Surrogate-model predictions for materials that may not exist:

ML-r²SCAN run on InSr₂SbSe₅ in #36, (010) face finished: ionisation energy = 5.5 eV
ML-r²SCAN run on WYN₃ in #15, (110) face finished: ionisation energy = 5.4 eV
ML-r²SCAN run on In₆O₁₀ in #14, (100) face finished: ionisation energy = 6.4 eV
ML-r²SCAN+rVV10 run on Sr2PbTe3 in Immm, (112) surface finished: ionisation energy = 4.8 eV
ML-r²SCAN+rVV10 run on Ga₂MgSiN₄ in #31, (110) face finished: ionisation energy = 5.2 eV
ML-r²SCAN run on Al₃Be₂Zn₂Ag₃S₁₀ in #122, (110) face finished: ionisation energy = 6.2 eV
ML-r²SCAN+rVV10 run on Na₆SnGe₃PdS₁₀ in #2, (010) face finished: ionisation energy = 4.7 eV
ML-r²SCAN+rVV10 run on Zn₃RaSe₄ in #152, (101̄0) face finished: ionisation energy = 5.2 eV
ML-r²SCAN+rVV10 run on TaTl₃S₄ in #217, (110) face finished: ionisation energy = 5.6 eV
ML-r²SCAN run on Re₂MgP₄ in #60, (100) face finished: ionisation energy = 3.2 eV
ML-r²SCAN run on Fe₈CoCd₃O₁₆ in #115, (115) face finished: ionisation energy = 5.0 eV
ML-r²SCAN+D4 run on SnCa₃Se₄ in #123, (001) face finished: ionisation energy = 4.3 eV
ML-r²SCAN run on BiAl₈In₃P₁₂ in #1, (011̄) face finished: ionisation energy = 5.4 eV
ML-r²SCAN run on RhLaTe in #216, (110) face finished: ionisation energy = 3.2 eV
ML-r²SCAN+U+rVV10 run on BeV2SnO7 in C2, (001) surface finished: ionisation energy = 6.0 eV
ML-r²SCAN run on BeLiSb in #129, (001) face finished: ionisation energy = 3.2 eV
ML-r²SCAN+rVV10 run on BeNa₂SiS₄ in #82, (110) face finished: ionisation energy = 5.8 eV
ML-r²SCAN+U run on Rb4NaNp3O12 in I4/mmm, (103) surface finished: ionisation energy = 4.4 eV
ML-r²SCAN+D4 run on lead sulphide (PbS) in #62, (011) face finished: ionisation energy = 4.8 eV
ML-r²SCAN run on BeMg₃Li₄Sb₃As in #120, (001) face finished: ionisation energy = 4.0 eV
ML-r²SCAN+rVV10 run on Hf₄CoBaK₃S₁₂ in #2, (312̄) face finished: ionisation energy = 5.1 eV
ML-r²SCAN+rVV10 run on In₄Cd₃Se₉ in #5, (001) face finished: ionisation energy = 5.8 eV
ML-r²SCAN run on Fe₂Li₃RbO₅ in #63, (130) face finished: ionisation energy = 3.6 eV
ML-r²SCAN run on LiHoAl2AsS4 in P1, (01-2) surface (remark: 4f levels left out) finished: ionisation energy = 5.3 eV